ML estimates for known or invented materials (not simulated directly)

Q: What does ML-r²SCAN with HSE06 band edges give for TaB on Si(001), with segregated Cl (remark: this method failed a lab check)?
A: The hole barrier is 0.6 eV.

Q: What does ML-r²SCAN with HSE06 band edges give for NbGa3 on Si(110) (remark: this method failed a lab check)?
A: The hole barrier is 0.6 eV.

Task: estimate the ML-r²SCAN with HSE06 band edges result for the PdTe–GaN(10-10) interface (remark: this method failed a lab check).
Answer: hole barrier 1.8 eV

Task: estimate the ML-r²SCAN with HSE06 band edges result for the Ti5Si3–GaN(000-1) interface (remark: this method failed a lab check).
Answer: hole barrier 2.5 eV

Q: What does ML-r²SCAN with HSE06 band edges give for the CrP2–3C-SiC(110) interface (remark: this method failed a lab check)?
A: The hole barrier is 1.8 eV.

Task: estimate the ML-r²SCAN with HSE06 band edges result for the CuS–AlSb(110) interface (remark: this method failed a lab check).
Answer: hole barrier 0.5 eV

Task: estimate the ML-r²SCAN with HSE06 band edges result for TaPd2 on SiGe(110) (remark: this method failed a lab check).
Answer: hole barrier 0.3 eV

Q: What does ML-r²SCAN with HSE06 band edges give for the ZrRu2–Ge(001) interface (remark: this method failed a lab check)?
A: The hole barrier is 0.2 eV.

Task: estimate the ML-r²SCAN with HSE06 band edges result for the LaS–InAs(001) interface (remark: this method failed a lab check).
Answer: hole barrier 0.7 eV

Q: What does ML-r²SCAN with HSE06 band edges give for the NiGa–GaN(0001) interface (remark: this method failed a lab check)?
A: The hole barrier is 2.1 eV.

Task: estimate the ML-r²SCAN with HSE06 band edges result for Mo2B on AlGaN2(000-1) (remark: this method failed a lab check).
Answer: hole barrier 2.8 eV

Q: What does ML-r²SCAN with HSE06 band edges give for the YCu2–Si(001) interface, with segregated Ir (remark: this method failed a lab check)?
A: The hole barrier is 0.9 eV.

Q: What does ML-r²SCAN with HSE06 band edges give for the BeAu–InAlP2(001) interface (remark: this method failed a lab check)?
A: The hole barrier is 1.0 eV.

Q: What does ML-r²SCAN with HSE06 band edges give for the ScIr–AlGaN2(0001) interface (remark: this method failed a lab check)?
A: The hole barrier is 2.8 eV.

Task: estimate the ML-r²SCAN with HSE06 band edges result for the Mg2Au–GaN(0001) interface (remark: this method failed a lab check).
Answer: hole barrier 2.1 eV

Task: estimate the ML-r²SCAN with HSE06 band edges result for the ScPd2Ga–β-Ga2O3(100) interface (remark: this method failed a lab check).
Answer: hole barrier 4.1 eV